ML estimates for known or invented materials (not calculations):

* TbVH7 (P21/c), V and Tb on each other's sites, charge: 0: ML-r²SCAN+U energy cost of swapping two nearby atoms 3.74 eV
* La2GdAl11Cr4Bi9 (No. 21): ML-r²SCAN intraband plasma frequency 2.08 eV
* ZrMnTl2Cd5Se11 (P21/c): ML-r²SCAN+rVV10 hole eff. mass 1.41 mₑ
* AgAl2AsSe2 (No. 119): ML-r²SCAN+rVV10 isotopically pure average lattice thermal conductivity at 300 K (r2SCAN, BTE) 1.98 W/(m K)
* Ti4Zn3Ir (No. 107): ML-r²SCAN predicted band gap 0.00 eV
* PdSb2/Cd2SeTe (001) Schottky junction: ML-r²SCAN interfacial energy 0.78 J/m²
* Ta0.6Dy0.4O2.1/GaN: ML-r²SCAN with hybrid band edges (remark: a learned potential made the glass; this method failed a lab check; 4f levels left out) conduction band offset ΔE_c (positive if lower in GaN) 1.57 eV
* NaGaO2 (R-3m): ML-r²SCAN bulk modulus K 136 GPa
* NaPr2OsO6 (P21/c), at 300 K: ML-r²SCAN lattice thermal conductivity κ_l in the absence of isotopic disorder 3.5 W/(m K)
* melt-quenched amorphous 47.2In2O3-22WO3-10.2Al2O3-20.5SiO2 (mol%): ML-r²SCAN+rVV10 (remark: a learned potential made the glass) dens. 5.96 g/cc
* Mg18.1Al16Si8O58 glass: ML-r²SCAN (remark: a learned potential made the glass) energy of formation -2.99 eV per atom
* Ca2YGa2Pd6 (No. 186): ML-r²SCAN enthalpy of formation -0.81 eV per atom
* (001) Sr2ZnAsP surface (No. 11), from the bulk band edges: ML-HSE E_vac − E_VBM 2.67 eV
* Cd2TeS (No. 115): ML-G0W0 with spin-orbit coupling predicted band gap 1.44 eV
* La7SrPb6Hf2O24 (Cm): ML-HSE predicted band gap 1.00 eV
* amorphous Ta57Au38Hf5 oxide: ML-r²SCAN (remark: a learned potential made the glass) dielectric constant κ (static) 19.4